{"formula": "TiBO2", "sg": "R-3m", "xc": "ML-r2SCAN meta-GGA", "electronic part of the relative permittivity at the r²SCAN level": 9.0}
{"formula": "solid solution of bromine in silver at a temperature of 750 K", "xc": "ML-r2SCAN meta-GGA", "Gibbs energy of GB segregation [eV]": -0.50}
{"formula": "IrSn2 deposited on c-BN(001)", "xc": "ML-r2SCAN with HSE06 band edges", "remark": "this method failed a lab check", "n-type Schottky barrier [eV]": 3.40}
{"formula": "La2MgFeO6", "sg": "R-3", "xc": "ML-r2SCAN+U and HSE06", "total (electronic + ionic) dielectric constant": 30.2}
{"formula": "vanadium(110) on lead tungstate (001)", "xc": "ML-r2SCAN+rVV10 with HSE06 band edges", "n-type Schottky barrier [eV]": 1.18}
{"formula": "P-6m2 tantalum nitride (11-20)/Cm AlGa3N4(010) [wurtzite (11-20)] contact", "xc": "ML-r2SCAN+rVV10 with HSE06 band edges", "remark": "this method failed a lab check", "n-type Schottky barrier [eV]": 1.24}
{"formula": "As15S36Se49 glass", "xc": "ML-r2SCAN with HSE06's shift", "remark": "a learned potential made the glass; this method failed a lab check", "predicted Tauc bandgap Eg [eV]": 1.74}
{"formula": "Ge29Ga8Al7Se56 glass", "xc": "an ML model of a learned potential", "mass per unit volume [g/cm^3]": 4.50}
{"formula": "Fm-3m aluminum(100)/Pm-3m scandium fluoride (110) contact", "xc": "ML-r2SCAN+rVV10 with HSE06 band edges", "remark": "this method failed a lab check", "n-type Schottky barrier [eV]": 1.53}
{"formula": "Hf2Sc", "sg": "Cmcm", "xc": "ML-r2SCAN meta-GGA", "bulk elastic modulus [GPa]": 88}
{"formula": "Ag2PdF6(0001) surface", "sg": "P-31m", "case": "from the bulk band edges", "xc": "ML-r2SCAN meta-GGA", "ionization potential [eV]": 7.37}
{"formula": "Hf3O3N2", "sg": "Cmcm", "xc": "ML-r2SCAN meta-GGA", "remark": "without LO-TO splitting", "ω_max(Γ) [cm-1]": 780}
{"formula": "Pm-3m cesium chloride (110)/P-4m2 AlInP2(112) [zincblende (110)]", "xc": "ML-r2SCAN+rVV10", "remark": "this method failed a lab check", "work of separation [J/m^2]": 0.41}
{"formula": "Cs3K9Zn2Se8(010) surface", "sg": "Cc", "case": "from the bulk band edges", "xc": "ML-HSE06 hybrid DFT", "ionization potential [eV]": 3.59}
{"formula": "Ba7Ca(O2)8", "sg": "Cm", "xc": "ML-r2SCAN meta-GGA", "total (electronic + ionic) dielectric constant": 16.3}
{"formula": "Al0.75In0.25Sb/Ga0.875In0.125Sb interface (substrate: In0.625Al0.375Sb(001))", "xc": "ML-HSE06+SOC", "remark": "this method failed a lab check", "valence band offset of In0.25Al0.75Sb with respect to In0.125Ga0.875Sb [eV]": -0.42}